Compound, Space group, Case, Theory, VBM depth below vacuum [eV]
ScBO3, R-3c, (10-14) surface, ML-r²SCAN+rVV10, 7.12
CaBi2O5, Pbca, (001) surface plane, ML-r²SCAN+rVV10, 5.44